Estimated by a model fitted to DFT

## alpha-Al2O3 (R-3c), interstitial Mn next to interstitial O
estimated HSE06 results
remark: shallow levels aren't counted
transition level ε(2-/3-) measured from the VBM: 7.87 eV

## monoclinic gallium(III) oxide, Mg_Ga–Na_Ga
estimated HSE06 results
remark: shallow levels aren't counted
transition level ε(-/2-) measured from the VBM: 1.65 eV